# Neural-network predictions (not calculations)

We ran ML-r2SCAN meta-GGA on a dilute Rh impurity in fcc aluminum and found that its enthalpy of solution from the pure element is -2.19 eV.
We ran ML-r2SCAN meta-GGA on a dilute Y impurity in fcc ruthenium and found that its enthalpy of solution from the pure element is 1.07 eV.